Surrogate-model predictions for materials that may not exist

| crystal | theory | result |
|---|---|---|
| I41/amd HfSiO4(100) on I-42d MgSiAs2(110) | ML-r²SCAN+rVV10 with HSE06 band edges | valence band offset E_v(HfSiO4) − E_v(MgSiAs2) -4.14 eV |
| SrMoO4 (001) on a SiC (110) (F-43m) substrate | ML-r²SCAN+rVV10 with HSE06 band edges | valence band offset E_v(SrMoO4) − E_v(SiC) -3.07 eV |
| Pa-3 SrN2O6(111) on P63/mmc MoSe2(0001) | ML-r²SCAN+rVV10 with HSE06 band edges | valence band offset E_v(SrN2O6) − E_v(MoSe2) -4.53 eV |
| Li2Se (110) on a CuInSe2 (110) substrate | ML-r²SCAN+rVV10 with HSE06 band edges | valence band offset E_v(Li2Se) − E_v(CuInSe2) -1.14 eV |